Output of a DFT surrogate for real and hypothetical materials:

Calculations on cubic C14H24Cl12MnB8Pd6 (Fm-3m) with ML-r²SCAN+rVV10 and HSE06 yield a strongest infrared line of 810 cm-1.
With ML-r2SCAN, we obtain for SrSc2O4 (Pnma) a strongest infrared line of 293 cm-1.
With ML-r2SCAN, we obtain for Be3CdGa2Ag2Se4S4 (P1) a strongest infrared line of 476 cm-1.
With ML-r²SCAN+rVV10 and r²SCAN, we obtain for monoclinic F8HfSn2 (C2/m) a strongest infrared line of 421 cm-1.